Machine-learning estimates, not calculations

Calculations on C on Ga's site next to Hf on Ga's site in zinc-blende GaAs (F-43m) with ML-HSE06 yield an equilibrium binding energy at the conduction band's bottom of 0.71 eV.
With estimated HSE06, we obtain for the Hf_Cd-Na_i complex in zinc-blende CdTe a stabilization energy of the pair in Hf_Cd(0) + Na_i(+1) → Hf_Cd–Na_i(+1) of 0.14 eV.
Calculations on Au on Si's site next to Sb on C's site in 3C-SiC (F-43m) with ML-predicted HSE06 yield a binding energy for all-neutral constituents of 2.71 eV.
Calculations on the Fe_Sn-Na_Sn complex in rutile SnO2 with ML-predicted HSE06 yield a pair binding energy (Fe_Sn(0) + Na_Sn(-3) → Fe_Sn–Na_Sn(-3)) of 0.28 eV.